{"compound": "stack with a mixed oxide of tungsten (75%) and magnesium (25%) between amorphous SiO2 and amorphous HfO2", "method": "ML-r2SCAN", "remark": "a learned potential made the glass; this method failed a lab check; the HfO2 is largely crystalline", "Vt shift [V]": -0.19}
{"compound": "stack with a mixed oxide of silver (50%) and strontium (50%) between amorphous SiO2 and amorphous HfO2", "method": "ML-r2SCAN", "remark": "a learned potential made the glass; this method failed a lab check; the HfO2 is largely crystalline", "Vt shift [V]": -1.17}
{"compound": "amorphous SiO2/HfO2 with an oxide layer of 75% Ga and 25% In", "method": "ML-r2SCAN", "remark": "a learned potential made the glass; this method failed a lab check; the HfO2 is largely crystalline", "Vt shift [V]": 0.05}
{"compound": "amorphous SiO2/HfO2 with an oxide layer of Rb", "method": "ML-r2SCAN", "remark": "a learned potential made the glass; this method failed a lab check; the HfO2 is largely crystalline", "Vt shift [V]": -2.19}
{"compound": "amorphous SiO2/HfO2 with an oxide layer of 50% Mo and 50% In", "method": "ML-r2SCAN", "remark": "a learned potential made the glass; this method failed a lab check; the HfO2 is largely crystalline", "Vt shift [V]": -0.19}
{"compound": "stack with a mixed oxide of magnesium (50%) and thallium (50%) between amorphous SiO2 and amorphous HfO2", "method": "ML-r2SCAN", "remark": "a learned potential made the glass; this method failed a lab check; the HfO2 is largely crystalline", "Vt shift [V]": -0.83}
{"compound": "amorphous SiO2/HfO2 stack with a layer of thulium oxide at a cation areal density of 10.9×10¹⁴ cm⁻²", "method": "ML-r2SCAN", "remark": "a learned potential made the glass; this method failed a lab check; the HfO2 is largely crystalline", "Vt shift [V]": -0.24}
{"compound": "stack with a mixed oxide of silver (50%) and niobium (50%) between amorphous SiO2 and amorphous HfO2", "method": "ML-r2SCAN", "remark": "a learned potential made the glass; this method failed a lab check; the HfO2 is largely crystalline", "Vt shift [V]": -0.64}